Task: estimate the ML-r²SCAN+rVV10 result for melt-quenched amorphous P–La–Ti–Si–O (15.9 at.% P, 10 at.% La, 3.9 at.% Ti, 2.6 at.% Si and 67.6 at.% O) (remark: a learned potential made the glass).
Answer: formation energy -3.1 eV per atom

Task: estimate the ML-HSE06, on the structure from r²SCAN result for MgCdZnF6 in P42nm.
Answer: optical dielectric constant ε∞ calculated with HSE06 2.2

Task: estimate the ML-DFT (r2SCAN) result for the (310) surface of FeCoZn2 in I4/mmm.
Answer: specific surface energy 1.8 J/m^2

Q: What does ML-r²SCAN+rVV10 give for melt-quenched amorphous Zr–Al–O–N (34.5 at.% Zr, 4.7 at.% Al, 30.4 at.% O and 30.4 at.% N) (remark: a learned potential made the glass)?
A: The modulus of elasticity in tension is 152 GPa.

Q: What does ML-r²SCAN+U give for RaInCu2Bi4O12 in P21/m (at 300 K)?
A: The kL (no isotope scattering) is 1.9 W/mK.

Task: estimate the ML-RPBE result for the (001) surface of KNp2V2O6 in P4/mmm.
Answer: RPBE adsorption energy of H 0.1 eV

Task: estimate the ML-r²SCAN+rVV10 result for Cd4MnTe5 in I-4.
Answer: predicted E_gap 1.4 eV

Q: What does ML-DFT (r2SCAN) give for V5O12F in Pmma?
A: The effective hole mass is 3.1 mₑ.

Task: estimate the ML-DFT (r2SCAN) result for Ir2In2Ga in P-3m1.
Answer: bulk elastic modulus 155 GPa

Q: What does ML-r²SCAN with HSE06 band edges give for a LaH2/GaP(100) Schottky contact (remark: this method failed a lab check)?
A: The n-type Schottky barrier height is 0.8 eV.

Q: What does ML-DFT (r2SCAN) give for the (10-12) surface of AlCu4Ni in P63/mmc?
A: The specific surface energy is 1.8 J/m^2.

Q: What does ML-r²SCAN and r²SCAN+rVV10 give for palladium disulfide (PdS2) in C2/m?
A: The optical dielectric constant is 16.